Learned estimates of DFT results for known or invented materials.

lutetium lead oxide Lu2Pb5O10 [P-1], 300 K | ML-r²SCAN | median phonon MFP for thermal transport: 18 nm